Surrogate-model predictions

When cubic CoSi(100) with a body-centered tetragonal In(001) overlayer is calculated with estimated r2SCAN+rVV10, the work of separation is 1.89 J/m². When orthorhombic Ag$_2$O$_3$(010) with a fcc Rh(110) overlayer is calculated with estimated r2SCAN+rVV10 (remark: this method failed a lab check: work of separation), the work of separation is 4.28 J/m². When CrB-type TaB(111) with a WC-type ZrTe(10$\bar{1}$0) overlayer is calculated with estimated r2SCAN+rVV10, the work of separation is 1.39 J/m². When cubic PbSe(100) with a cubic TaN(100) overlayer is calculated with estimated r2SCAN+rVV10 (remark: this method failed a lab check: work of separation), the work of separation is 1.48 J/m².